# Surrogate-model predictions for possibly hypothetical materials (not calculations)

ML-r2SCAN+rVV10 run on Cl2CuH4N2P6S (space group No. 11) finished: elastic constant (C33) = 30 GPa
ML-DFT (r2SCAN) run on IrTe4Ti (space group No. 10) finished: elastic constant (C33) = 47 GPa
ML-DFT (r2SCAN) run on HgO8SiW2 (space group No. 2) finished: elastic constant (C33) = 70 GPa
ML-DFT (r2SCAN) run on CuNdS3Si (space group No. 62) finished: elastic constant (C33) = 111 GPa
ML-DFT (r2SCAN) run on AgAl5La6 (space group No. 65) finished: elastic constant (C33) = 65 GPa
ML-DFT (r2SCAN) run on CdLa3LiO6 (space group No. 167) finished: elastic constant (C33) = 204 GPa
ML-DFT (r2SCAN) run on IrNiRh2 (space group No. 139) finished: elastic constant (C33) = 434 GPa
ML-DFT (r2SCAN) run on AuNbScSn (space group No. 99) finished: elastic constant (C33) = 158 GPa
ML-DFT (r2SCAN) run on MnN2Si (space group No. 63) finished: elastic constant (C33) = 358 GPa
ML-DFT (r2SCAN) run on In4SnSr (space group No. 191) finished: elastic constant (C33) = 50 GPa
ML-DFT (r2SCAN) run on CrTe4V2 (space group No. 12) finished: elastic constant (C33) = 100 GPa
ML-r2SCAN+rVV10 run on Be2Ge2S6 (space group No. 12) finished: elastic constant (C33) = 70 GPa
ML-DFT (r2SCAN) run on In7PdSr2 (space group No. 115) finished: elastic constant (C33) = 75 GPa
ML-DFT (r2SCAN) run on Al4Rh2Ru (space group No. 139) finished: elastic constant (C33) = 297 GPa
ML-r2SCAN+U run on Zn2Fe3Sb(PO4)6 (space group R3) finished: elastic constant (C33) = 194 GPa
ML-DFT (r2SCAN) run on CuGa4Ni5 (space group No. 123) finished: elastic constant (C33) = 202 GPa
ML-r2SCAN+rVV10 run on S6SiSn2 (space group No. 15) finished: elastic constant (C33) = 42 GPa
ML-DFT (r2SCAN) run on AuFe3La4Mn2N2 (space group No. 148) finished: elastic constant (C33) = 142 GPa
ML-DFT (r2SCAN) run on MnSnSr (space group No. 129) finished: elastic constant (C33) = 66 GPa
ML-DFT (r2SCAN) run on Dy11Ni4In9 (space group Cmmm) finished: elastic constant (C33) = 103 GPa
ML-DFT (r2SCAN) run on Hf3La4MgO15Zn2 (space group No. 148) finished: elastic constant (C33) = 242 GPa
ML-DFT (r2SCAN) run on AsF4K (space group No. 4) finished: elastic constant (C33) = 29 GPa
ML-DFT (r2SCAN) run on IrMgZn5Zr5 (space group No. 156) finished: elastic constant (C33) = 185 GPa
ML-r2SCAN+U run on Ag2MnO6Te (space group No. 182) finished: elastic constant (C33) = 126 GPa